Estimated by a model fitted to DFT

compound; symmetry; case; functional; remark; result
zinc-blende SiGe; -; nearest-neighbor pair of Pt replacing a Si atom and F substituting for Si, an ordered alloy; ML-estimated HSE06; -; stabilization energy of the pair in F_Si(+2) + Pt_Si(0) → F_Si–Pt_Si(+2) 0.83 eV
monoclinic ZrO2; -; W_Zr substitutional defect and the C-on-O substitution on neighbouring sites; ML-predicted HSE06; -; binding energy with the Fermi level at mid-gap 1.08 eV
cubic diamond (C); -; nearest-neighbor pair of a N_i interstitial and As replacing a C atom; ML-estimated HSE06; shallow levels aren't counted; ε(+1/0) above the valence band maximum 1.79 eV
rock-salt MgO; -; nearest-neighbor pair of a zirconium atom occupying a magnesium site and arsenic substituting for oxygen; surrogate HSE06; -; binding energy associated with As_O(-1) + Zr_Mg(+1) → As_O–Zr_Mg(0) 1.11 eV
cubic GaP; -; complex of an In atom occupying a Ga site and substitutional Li on the Ga sublattice; estimated HSE06; shallow levels aren't counted; (0/-1) level measured from the valence band maximum 0.15 eV
CdTe; F-43m; migration of interstitial Co, zinc-blende, charge -1; estimated HSE06; -; migration barrier 0.55 eV
4H-SiC; -; complex of Au in place of one Si atom and a K_i interstitial; ML-estimated HSE06; -; binding energy for all-neutral constituents 3.31 eV
α-Al2O3; -; interstitial Ru, q = 0; ML-predicted r2SCAN; -; migration barrier 2.11 eV
Ge-I; -; K at an interstitial site and P on the Ge sublattice on neighbouring sites; estimated HSE06; -; binding energy evaluated at mid-gap -0.29 eV
cubic Y2O3; -; vacant Y site paired with a single Fe atom replacing Y at nearest-neighbour distance; ML-estimated HSE06; -; energy gain upon Fe_Y(0) + v_Y(-3) → Fe_Y–v_Y(-3) 0.34 eV
bulk hexagonal BN; -; Ge_B-V_B complex; ML-predicted HSE06; shallow levels aren't counted; ε(-1/-2) above the valence band maximum 3.78 eV
rhombohedral LaAlO3; -; complex of a Sn_Al substitution and a carbon interstitial; ML-predicted HSE06; -; binding energy (Fermi level at the conduction band's bottom) 0.59 eV
2H-WSe2; -; Si on W's site next to a vacancy of Se; ML-predicted HSE06; -; binding energy when E_F lies at the valence band's top 0.34 eV
crystalline InGaZnO4, with Ga and Zn ordered in rows; -; As on the O site next to substitutional S on the O sublattice; estimated HSE06; -; neutral binding energy 0.52 eV
diamond cubic Si; Fd-3m; Pt_Si-N_i complex; ML-estimated HSE06; -; binding energy (positive if they attract) (Pt_Si(0) + N_i(0) → Pt_Si–N_i(0)) 1.47 eV
MoS2; P63/mmc; W on interstitial sites [0], bulk 2H; ML-predicted HSE06; -; hopping barrier for long-range diffusion 1.45 eV